Estimates from a network trained on simulations for materials that may not exist

Formula  Space group  System  Theory  Remark  Result
Co1 Nb1 Ni1 Ru3  P4̄3m  -  ML-DFT (r2SCAN)  -  elastic constant (C44) 144 GPa
Ba1 Te2  I4/mcm  substitutional vanadium on the Te site, in the growth that favours it most  ML-r²SCAN+rVV10 with HSE06 band edges  further charges may be stable  formation energy with Fermi level at valence band top (charge -1) 3.4 eV
Au2 Ge2 Sr1  I4/mmm  -  ML-DFT (r2SCAN)  -  absorption of a small sphere in water (700 to 1350 nm) 9 μm²/μm³
O6 Ra2 Sr1 W1  P2₁/c  -  ML-DFT (r2SCAN)  -  elastic constant (C12) 84 GPa
Nb6Si  I4/mcm  -  ML-DFT (r2SCAN)  -  net moment 0.00 μB per atom
La1 O7 Ta1 Y2  Cmcm  at 300 K  ML-DFT (r2SCAN)  -  frequency below which heat is carried (50%) 61 cm-1
Ba2 N10 Zr7  P1̄  -  ML-DFT (r2SCAN)  -  volume 15 Å³ per atom
O9 P3 Rh1  P1̄  -  ML-DFT (r2SCAN)  -  zero point energy 101 meV/atom
FrPdIO6  P312  -  ML-r²SCAN shifted to the HSE06 gap  -  efficiency of an ideal solar cell 0.5 μm thick by direct absorption 2 %
KBaInWO6  F-43m  -  ML-r²SCAN shifted to the HSE06 gap  -  refractive index at long wavelengths 2.1
Co1 Hf2 Rh1 Sb2  P2₁/m  -  ML-DFT (r2SCAN)  -  vibrational free energy (50 K) 28 meV/atom
Ag2 In1 Ta1  P4/mmm  -  ML-DFT (r2SCAN)  -  elastic constant (C33) 141 GPa